These calculated values have been blurred a little, so none is exact.

Within approximate r²SCAN, the upper bound on the 3D migration barrier for interstitial bromine diffusion in ZnO (q=+1) (remark: In r2SCAN a form with the displaced host atom further from the guest, or the host further rearranged, lies up to 0.2 eV below the lowest compact form) comes to about 0.3 eV.
Within approximate r²SCAN, the barrier to long-range migration in three dimensions for vanadium migration by the interstitial mechanism in LiTaO3 (R3c, rhombohedral, charge +5) (remark: The lowest form's or the saddle's largest moves, in the smaller cell and then in HSE06, add up to over 0.8 Å, so HSE06's value is less sure) comes to 3.23 eV.
Modelling tetragonal magnesium fluoride (110) with a rhombohedral germanium telluride (11-20) overlayer with approximate r2SCAN+rVV10 with HSE06 band edges, one finds that the valence-band edge of GeTe above that of MgF2 is 5.99 eV.
Approximate r2SCAN+rVV10 with HSE06 band edges puts the valence-band edge of Cu2CdSnTe4 above that of BaO for I-42m Cu2CdSnTe4(001) on Fm-3m BaO(100) at -0.46 eV.
For a system consisting of C migration by the vacancy mechanism in Si3N4 (P63/m, β-phase, on N's site, paired with a vacancy of N, charge 0) (remark: In r2SCAN a form with the empty site further from the guest, or the host further rearranged, lies up to 0.4 eV below the lowest compact form; The program warned of excitonic_instability at the lowest form or on the highest hop, so an electronic state may not be the lowest; At the highest saddle the closed shell isn't the lowest electronic state), the approximate HSE maximum saddle-point energy of jumps in which the solute moves is about 5.01 eV.
Checked the approximate r2SCAN+rVV10 with HSE06 band edges conduction-band edge of BaTe2 above that of Cs2SnCl6 for cubic cesium hexachlorostannate (100) with a tetragonal barium ditelluride (101) overlayer and got about 1.07 eV.
Result for a pair made of a chlorine-on-carbon substitution and a vanadium-on-silicon substitution in 4H-SiC, approximate HSE level, pairing energy for Cl(C)•• + vanadium(Si)′ ⇌ (Cl(C)-vanadium(Si))• (energy released on pairing): 2.14 eV.
The short answer is that the approximate r²SCAN unrelaxed Wad for amorphous alumina with an AuZr metal gate (remark: a learned potential made the glass) is about 1.78 J m-2.
As for a pair made of a fluorine-on-oxygen substitution and a strontium-on-lanthanum substitution in rhombohedral perovskite LaAlO3, the energy of the lowest-lying structure found with net charge 0 and pair distance 4.64 Å, referenced to the closest pair with approximate r²SCAN comes out at about 0.1 eV.
We consider Pm-3m FeCo(110) on Fm-3m CaF2(110) (remark: this method failed a lab check: work of separation), for which the approximate r2SCAN+rVV10 interfacial work of separation is 0.63 J m-2.
Next is a pair made of a magnesium substitutional and a tin substitutional in cubic diamond (C), where approximate HSE puts the pairing energy for Mg(C)• + Sn(C)× ⇌ (Mg(C)-Sn(C))• (energy released on pairing) at 4.85 eV.
Turning to a pair made of a silicon-on-indium substitution and a missing gallium atom in CuAu-I ordered In0.5Ga0.5As (P-4m2, long-range-ordered alloy) (remark: Si_In–v_Ga can rearrange into a lower defect), the approximate r²SCAN (-/2-) level relative to the valence band maximum amounts to about 0.4 eV.
The predicted pairing energy for neutral defects (energy released on pairing) for a pair made of the oxygen self-interstitial and the oxygen self-interstitial in InGaZnO4 (P2/m, long-range-ordered alloy), using approximate HSE, is -0.52 eV.
Q: What is the approximate PBE0 (2+/+) level relative to the valence band maximum for a pair made of a magnesium-on-aluminum substitution and a nitrogen-on-oxygen substitution in theta-Al2O3 (C2/m)? A: about 0.83 eV.
With the approximate HSE functional, the (2+/+) level relative to the valence band maximum for a pair made of a tin-on-gallium substitution and a zinc-on-gallium substitution in beta-Ga2O3 works out to 0.68 eV.
Density functional theory with approximate HSE puts the impurity transfer energy from bulk GaN to bulk Al0.25Ga0.75N for Te in place of N at the interface of Al0.25Ga0.75N on GaN(0001) (2.85×10¹⁴ per cm²) at about 0.13 eV.
